Output of a DFT surrogate for real and hypothetical materials.

When TiAl(101) deposited on La-terminated La$_2$SiO$_5$(010) (X1 oxyorthosilicate type) is calculated with ML-r²SCAN+rVV10 with HSE06 band edges, the Schottky barrier to the conduction band is 1.69 eV.

When Pt(001) on LaInO3(010) (orthorhombic perovskite structure) is calculated with ML-r²SCAN+rVV10 with HSE06 band edges, the Schottky barrier to the conduction band is 2.39 eV.

We ran ML-r²SCAN+rVV10 with HSE06 band edges on Sr(111) on SiO2(0001) (quartz structure) and found that its Schottky barrier to the conduction band is 0.81 eV.

We ran ML-r²SCAN+rVV10 with HSE06 band edges on Ni(001) deposited on KCl(001) (rock salt type) and found that its Schottky barrier to the conduction band is 2.34 eV.